Machine-learning estimates, not calculations

- alpha-quartz SiO2 in P3221, substitutional Be on the Si site next to the Cu interstitial: ML-HSE06 (remark: shallow levels aren't counted) ε(+1/0) above the valence band maximum 2.24 eV
- HfO2 in Pca21, As on Hf's site next to Ti on Hf's site: ML-HSE06 (remark: shallow levels aren't counted) E(-4/-5) − E_VBM 5.57 eV